Estimated by a model fitted to DFT

[ML-predicted r2SCAN] ZrO2, interstitial W [+1], monoclinic: energy barrier for diffusion (excluding formation) = 2.92 eV
[ML-predicted DFT-r2SCAN] α-quartz germanium oxide, vanadium interstitial migration, q=+3: migration barrier = 1.02 eV
[ML-estimated r2SCAN] Ta in Im-3m, K migration by the vacancy mechanism, bcc, on Ta's site, paired with a vacancy of Ta: migration energy = 1.4 eV
[estimated r2SCAN] orthorhombic Si2N2O, vacancy-assisted S on N sites (with V_N) in charge state 0: diffusion barrier = 4.7 eV
[ML-r2SCAN] GaAs, Fe substituting Ga and migrating via a Ga vacancy in the -3 charge state, zinc-blende: migration barrier = 1.97 eV
[ML-predicted r2SCAN] polar orthorhombic HfO2, Fe atom at an interstitial site [+3]: migration barrier = 2.94 eV
[ML-predicted r2SCAN] Al2O3, interstitial Mo atoms [0], θ-phase: migration barrier = 0.48 eV
[surrogate r2SCAN] MoS2 in P63/mmc, Ga migration by the interstitial mechanism, bulk 2H, charge -1: rate-limiting migration barrier = 1.21 eV
[ML-HSE06] CaF2, interstitial Pt atoms [0], fluorite-type: long-range migration barrier = 0.98 eV
[ML-predicted r2SCAN] InP in F-43m, interstitially diffusing N [-1], zinc-blende: rate-limiting migration barrier = 1.52 eV
[ML-r2SCAN] bixbyite Sc2O3, mobile interstitial Cd [0]: migration barrier = 0.87 eV
[estimated r2SCAN] SiC, -1 state of I on C moving with a neighbouring V_C, 4H: long-range migration barrier = 4.48 eV